Zn2PbO4 (zinc lead oxide) in #65; ML-r2SCAN; εs 18.2
Ho2MgS2O14Te2 in #2; ML-r2SCAN and HSE06; εs 8.8
Na3BiCl6 (sodium bismuth chloride) in #14; ML-r2SCAN; εs 10.0
Ca6Sr4S5O5 in #43; ML-r2SCAN; εs 14.0
YAg2ScSe4 (yttrium silver scandium selenide) in #10; ML-r2SCAN; εs 26.9
Ba4O3H2 in #64; ML-PBEsol+U; εs 29.0
BaZnNiF6 (barium zinc nickel fluoride) in #163; ML-r2SCAN+U and HSE06; εs 7.4
arsenopyrite-type IrN2; ML-r2SCAN; εs 18.5
Gd2Zn2Si31B12Ru3 in #160; ML-r2SCAN; εs 21.1
Fe2MoO6 (iron molybdenum oxide) in #136; ML-r2SCAN+U, with HSE06's ε∞; εs 68
La8MoO15 (lanthanum molybdenum oxide) in #36; ML-r2SCAN; εs 20.4
ZrTe2O8 in #198; ML-r2SCAN; εs 10.7
BeCr2Se4 (beryllium chromium selenide) in #227; ML-r2SCAN; εs 12.1
Tl3Ni2F7 in Cmmm; ML-r2SCAN+U+rVV10 and HSE06; εs 19.9
TeS3(BO3)4 in R32; ML-r2SCAN+U and HSE06; εs 7.1
Y2Rb2Te3Se in #156; ML-r2SCAN and r2SCAN+rVV10; εs 11.4
Sr10Ca2Ge3Pb2Se20 in #7; ML-r2SCAN and r2SCAN+rVV10; εs 15.9
TiPa3ZrGe3F24 in #166; ML-r2SCAN+U, with HSE06's ε∞; εs 11.6
Ba3Se2O9 in #194; ML-r2SCAN; εs 13.4
Ca3BC3 in #2; ML-r2SCAN; εs 14.7
YAgSnS3 (yttrium silver tin sulfide) in #62; ML-r2SCAN and HSE06; εs 24.4
LiGeSeS in #4; ML-r2SCAN; εs 9.0
CaCoO5P in #62; ML-r2SCAN+U and HSE06; εs 12.5
NbSbO4 in #2; ML-r2SCAN+U, with HSE06's ε∞; εs 41.5
Bi2CuRuO6 (bismuth copper ruthenium oxide) in #14; ML-r2SCAN+U; εs 46.8
TiCaSbSe6 in #2; ML-r2SCAN and r2SCAN+rVV10; εs 22.0
MgMnF6 (magnesium manganese fluoride) in #148; ML-r2SCAN+U and HSE06; εs 5.16
CaMn2O4 (calcium manganese oxide) in #43; ML-r2SCANh; εs 13.0
K2PbCl4 (potassium lead chloride) in #123; ML-r2SCAN and r2SCAN+rVV10; εs 10.6
Tl4SiTe4 in #9; ML-HSEsol; εs 29.7
ThTi2O6 (thorium titanium oxide) in #60; ML-HSE06; εs 40.3
In2Zn3Ge3As2P6 in #9; ML-r2SCAN+rVV10; εs 13.1